Estimates, from a fitted model

Columns: ML-estimated bulk modulus B [GPa]; ML-estimated Debye temperature [kelvins]; ML-estimated melting point T_m [kelvin]; ML-estimated mean atomic volume [Å^3]; ML-estimated shear modulus G [GPa]
Na5Nb2Cr3Si6O24 is 96 575 1598 11.5 56
CaBe2Bi2 is 52 241 1231 23 29
Ni2Cu3Sn3Br22 is 12.5 131 492 30 6.9
Mg3Co7Cu2C2O18 is 140 492 1449 9.9 57
LaMg4Bi12 is 43.8 133 695 30 15
Y2CdTeS3 is 63 230 1686 27 22
BaNa6O4 is 52 395 1292 15.7 30
rhombohedral InBS3 (R-3c) is 53 281 1094 19.6 23
Tm2Ag8Te7 is 45.9 152 1180 26 15
CeBr2N2 is 29.1 192 950 23 15
Cr2Pd3 is 161 343 1670 14.4 69
O7Re2Sr2 is 169 431 1813 12.8 79
LiAsO2 is 33.7 340 817 13.1 20
PtCoNi is 215 333 1633 12.5 80
LiAgO2 is 69 355 1028 10.9 37
Hf3Ni4Sb4 is 117 321 1634 19.4 60
Lu2InNi2 is 89 243 1413 19.2 41
La4Yb2S4O5 is 94 308 2141 19.0 43
Ta0.14W0.86B is 351 553 3018 10.3 220
YPd2Ge2 (I4/mmm) is 122 288 1635 18.0 39
Gd3Ti4V3Se15 is 71 259 1468 21 35
MgNaO2 is 91 646 1604 10.8 62
NbCr2Se3F11 is 20.8 244 696 16.2 15
LaCoIr5 is 211 269 2019 16.7 90